These calculated values have been blurred a little, so none is exact.

Approximate r2SCAN with HSE06 band edges | CuZn on Si(001) (remark: this method failed its lab check) | barrier height ΦBp | about 0.36 eV
With exchange and correlation described by approximate r2SCAN, the solute partitioning energy from silicon into Si0.5Ge0.5 for Si0.5Ge0.5 on (110) Si with C substitution for either Ge or Si at the interface (1.19·10¹⁴ at./cm²) (remark: the alloy is an ordered stand-in) is 0.01 eV.
Within the approximate HSE06 approximation, the metastable ε(+1/0) − Ev for a F_{O}-Ga_{Al} pair in α-Al2O3 takes the value 7.3 eV.
For migration of the W_{Mo}–V_{Mo} pair in bcc Mo (Im-3m), we find the approximate r2SCAN dopant–vacancy binding energy (positive for a bound pair) to be about 0.1 eV.
When InP/In0.25Al0.375Ga0.375As on InP(001) is treated with approximate HSE06 + SOC, the conduction band lineup (In0.25Al0.375Ga0.375As measured from InP) is 0.33 eV.
In approximate HSE06, the Ec − ε(+1/0) associated with C on O's site next to Cl on O's site in α-Al2O3 (R-3c) is 4.62 eV.
Checked the approximate PBE0 association energy (> 0 is attractive) for S_{O}^+6 + Sn_{Hf}^0 → (S_{O}-Sn_{Hf})^+6 for a S_{O}-Sn_{Hf} pair in baddeleyite-type HfO2 (remark: the host may rearrange around S_O–Sn_Hf(+6); S_O–Sn_Hf(+6) may not be converged; the host may rearrange around S_O(+6); S_O(+6) may not be converged; a level of S_O–Sn_Hf may be missing) and got about 0.2 eV.
For a system consisting of a Ca_{La}-Hf_{Al} pair in rhombohedral LaAlO3 (R-3c), the approximate HSE06 association energy (> 0 is attractive) for neutral defects is 5.5 eV.
